Within ML-r2SCAN, CaMgRhIn3 (space group Pmma) is found to have an interband ε2 (0.5 eV) of 35.4. Within ML-r2SCAN, LaY$_4$Ca (space group P4/mmm) is found to have an interband ε2 (0.5 eV) of 45.1. Within ML-r2SCAN, Sc$_3$Al$_2$Zn$_3$ (space group P-62m) is found to have an interband ε2 (0.5 eV) of 53. Ba$_5$Ga$_4$ (space group C2/m) was studied in ML-r2SCAN, where its interband ε2 (0.5 eV) equals 34.0. Within ML-r2SCAN+U, CaCl3Fe4O12 (space group Im-3) is found to have an interband ε2 (0.5 eV) of 4.32. Within ML-r2SCAN, Mn$_7$CuAs$_8$ (space group P2/m) is found to have an interband ε2 (0.5 eV) of 50. Within ML-r2SCAN, Mg8Ni12SnAs3P9 (space group C2/m) is found to have an interband ε2 (0.5 eV) of 60. Fe$_5$NiIr$_3$Pd$_3$ (space group I-4) was studied in ML-r2SCAN, where its interband ε2 (0.5 eV) equals 77. Within ML-r2SCAN, V$_2$CrRh$_9$ (space group P4/mmm) is found to have an interband ε2 (0.5 eV) of 102. Within ML-r2SCAN, LaCrIr$_2$Al (space group I-4m2) is found to have an interband ε2 (0.5 eV) of 59. Pd$_7$Ga$_2$Bi (space group I4/mmm) was studied in ML-r2SCAN, where its interband ε2 (0.5 eV) equals 67. Within ML-r2SCAN, Fe$_4$Ir$_2$PdZn (space group R-3m) is found to have an interband ε2 (0.5 eV) of 68. Within ML-r2SCAN, CaRe$_2$Zn$_5$ (space group Immm) is found to have an interband ε2 (0.5 eV) of 51. Within ML-r2SCAN, Sr$_2$InIrPdAu (space group P4/nmm) is found to have an interband ε2 (0.5 eV) of 33.2. TiTa$_4$Ni$_5$ (space group P4/mmm) was studied in ML-r2SCAN, where its interband ε2 (0.5 eV) equals 78. Within ML-r2SCAN, Sr$_6$La$_2$Mg$_4$Nb$_3$Pd$_9$ (space group Pm) is found to have an interband ε2 (0.5 eV) of 66. TiWZn$_4$ (space group F-43m) was studied in ML-r2SCAN, where its interband ε2 (0.5 eV) equals 56. Within ML-r2SCAN, Ba$_3$NdY$_3$ (space group I-4m2) is found to have an interband ε2 (0.5 eV) of 54. Within ML-r2SCAN, Mg$_6$Cr$_4$CuPt$_{20}$ (space group Imm2) is found to have an interband ε2 (0.5 eV) of 109. Within ML-r2SCAN, Mg8Au2Ga (space group Immm) is found to have an interband ε2 (0.5 eV) of 75. MnBeCu$_5$Au$_5$ (space group C2/m) was studied in ML-r2SCAN, where its interband ε2 (0.5 eV) equals 103. Within ML-r2SCAN, AlHfSe (space group P4/nmm) is found to have an interband ε2 (0.5 eV) of 14.4. La$_3$Ni$_3$Ru$_8$ (space group Immm) was studied in ML-r2SCAN, where its interband ε2 (0.5 eV) equals 90. Within ML-r2SCAN, Ba2MgZn3Al4 (space group P-4m2) is found to have an interband ε2 (0.5 eV) of 46.